Estimated by a model fitted to DFT

crystal & symmetry & system & theory & remark & result \\
\hline
diamond & - & nearest-neighbour configuration of S substituting for C and a single Ga atom replacing C & ML-predicted HSE06 & shallow levels aren't counted & ε(+1/0) − E_V 3.92 eV \\
wurtzite GaN & - & Cd replacing a Ga atom next to an extra, interstitial Fe atom & surrogate HSE06 & - & complex binding energy for total charge +2 1.43 eV \\
crystalline InGaZnO4, with Ga and Zn ordered in rows & - & Na on Ga's site next to a vacancy of Zn & surrogate HSE06 & shallow levels aren't counted & -1/-3 ionization level above the VBM 2.08 eV \\
α-Al2O3 & - & Nb_Al-Fe_i pair & ML-predicted HSE06 & - & binding energy at E_F = the conduction band's bottom 1.36 eV \\
beta-Ga2O3 & C2/m & Al on Ga's site next to C on Ga's site & ML-HSE06 & - & binding energy (positive if they attract) (Al_Ga(0) + C_Ga(+2) → Al_Ga–C_Ga(+2)) 0.06 eV \\
zinc-blende InP & - & vacancy of P next to interstitial Cl & estimated HSE06 & - & binding energy of the complex formed via v_P(+1) + Cl_i(+1) → v_P–Cl_i(+2) 1.21 eV \\
ZrO2 & P21/c & interstitial Pd diffusion, monoclinic, charge +1 & ML-predicted r2SCAN & - & migration energy 2.77 eV \\
Hf0.5Zr0.5O2 in hafnia's polar orthorhombic form, with Hf and Zr in alternate (001) planes & - & Br_O-La_Hf pair & estimated HSE06 & shallow levels aren't counted & transition level above valence band (+4/+2) 0.57 eV \\